Surrogate-model predictions

estimated HSE predicts that Ga at the Si position neighboring Cr in an interstitial position in α-quartz SiO2 (P3221, no. 154) (remark: shallow levels aren't counted) has a (0/−1) defect level below the bottom of the conduction band of 1.87 eV. estimated HSE predicts that P at the Al position neighboring N in an interstitial position in θ-Al2O3 (remark: shallow levels aren't counted) has a (+2/+1) defect level below the bottom of the conduction band of 5.41 eV.